# Output of a DFT surrogate for materials that may not exist

According to ML-DFT (r2SCAN), the Ag₂Pd₂Au₁₅ (10-10) surface in R-3m has a surface formation energy of 1.02 J m⁻².

According to ML-DFT (r2SCAN), the (110) surface of PbHfO4 in P2/c has a surface formation energy of 1.21 J m⁻².